These calculated values have been blurred a little, so none is exact.

Modelling a La-for-Zr substitution complexed with a Hf-for-Zr substitution in monoclinic zirconium oxide (remark: the host may rearrange around Hf_Zr–La_Zr(+1)) with approximate PBE0, one finds that the (+/0) thermodynamic transition level above the valence band edge is 0.42 eV.
Going by approximate hybrid DFT (HSE06), the binding energy of the complex (energy cost of separating the pair) for Fermi energy at mid-gap for a Zr-for-In substitution complexed with a C-for-O substitution in bixbyite indium sesquioxide (Ia-3) (remark: the host may rearrange around C_O–Zr_In(+5); C_O–Zr_In(+5) may not be converged; C_O(+6) may not be converged) should be -2.03 eV.
For the N vacancy complexed with a Li-for-Al substitution in wurtzite aluminum nitride (P63mc), we find the approximate DFT (r2SCAN) (-/2-) thermodynamic transition level above the valence band edge to be 4.4 eV.
The table lists the approximate r²SCAN+rVV10 with HSE06 band edges band offset VBM(SrTa2O6) − VBM(Sb2S3) for SrTa2O6 (001)/Sb2S3 (100) as about -1.90 eV.
At the approximate r²SCAN+rVV10 level, the work per unit area to separate the interface into two free surfaces for a tetragonal HfO2 (100)/SrSb2O6 (10-12) junction is about 2.12 J/m².
The approximate r²SCAN+rVV10 with HSE06 band edges data give the band offset VBM(HfNBr) − VBM(PbI2) for the 2D heterostructure PbI2/HfNBr (remark: this method failed a lab check: barrier for holes) as about -0.6 eV.
The approximate hybrid DFT (HSE06) result for the dopant energy at the interface relative to that in bulk In0.25Ga0.75N of the In0.25Ga0.75N/GaN(0001) heterojunction with an interfacial H interstitial (2.85×10¹⁴ per cm²) is about -0.06 eV.
Based on approximate hybrid DFT (HSE06), the binding energy of the complex (energy cost of separating the pair) for neutral pair from neutral constituents for Pd on Si's site next to interstitial H in diamond cubic Si (Fd-3m) is estimated at 1.61 eV.
Next is migration of the Pt interstitial in orthorhombic disilicon dinitride oxide (q=0), where approximate DFT (r2SCAN) puts the upper-bound migration barrier for 2D percolation within the (1 0 0) plane at 2.76 eV.
For a H interstitial defect complexed with a Zn-for-Ga substitution in β-gallia (C2/m), approximate hybrid DFT (HSE06) gives the (+/0) thermodynamic transition level above the valence band edge as 0.14 eV.
Using approximate HSE06 with spin–orbit coupling, we find that the band offset CBM(In0.5Al0.1875Ga0.3125P) − CBM(In0.25Ga0.75As) for the InGaAs (In fraction 0.25)/In0.5Al0.1875Ga0.3125P heterojunction, (001) orientation, at the in-plane lattice constant of GaAs is about 0.57 eV.
Turning to a F interstitial defect complexed with the Ga vacancy in wurtzite gallium(III) nitride (remark: v_Ga–F_i(-4) may not be converged; v_Ga–F_i can rearrange into a lower defect), the approximate hybrid DFT (HSE06) (2-/4-) thermodynamic transition level below the conduction band edge amounts to about -0.2 eV.
Our approximate hybrid DFT (HSE06) estimate of the energy with respect to the main interfacial site when replacing silicon in the first atomic layer of Si0.75Ge0.25 for Sn_Ge or Sn_Si at the interface between Si and the Si0.75Ge0.25(001) substrate (1.66×10¹⁴ per cm²) (remark: the alloy is an ordered stand-in) is 0.01 eV.
